Approximate values: calculated results with some random noise added.

Based on approximate LDA (VASP, on a learned potential's structure, mesh ang: 32), the E<sub>seg</sub> per defect for a (10-15) grain boundary in Ru with S substituted at the large-volume site is estimated at -1.14 eV.
Question: For Sr substituting for La neighboring a vacancy on the La sublattice in A-type La<sub>2</sub>O<sub>3</sub> (remark: the host may rearrange around Sr_La–v_La(-2)), what is the metastable E<sub>c</sub> − ε(3-/2-) in approximate DFT-HSE06? Answer: 3.0 eV.
System: Be replacing Al or Ga at the interface of Al<sub>0.25</sub>Ga<sub>0.75</sub>N grown on GaN(0001) (0.95×10¹⁴ per cm²); functional: approximate DFT-r2SCAN; impurity segregation energy (interface minus bulk GaN): -0.06 eV.
For Al on In's site next to Mg on In's site in bixbyite In2O3 (Ia-3), we find the approximate PBE0 acceptor ionization energy (-/0) to be about 1.5 eV.
The metastable ε(+/2+) − E<sub>v</sub> for Hf substituting for La neighboring Si substituting for La in hexagonal La<sub>2</sub>O<sub>3</sub> (P-3m1), according to approximate DFT-HSE06, is about 5.2 eV.
For diffusion of interstitial Ge in LaAlO<sub>3</sub> (R-3c, rhombohedral, neutral) (remark: r2SCAN's barrier changed by -0.39 eV from the smaller supercell to the larger, so it may not be converged in the cell's size), we find the approximate DFT-HSE06 three-dimensional migration energy to be 1.13 eV.
